ML-r2SCAN+rVV10 predicts that I-42d CdGeAs2(100) on I-42d CuGaSe2(101) (remark: this method failed a lab check) has a work of separation of 0.75 J/m².
ML-r2SCAN+rVV10 predicts that Im-3m Mo(110) on Cmcm YGe(010) (remark: this method failed a lab check) has a work of separation of 2.86 J/m².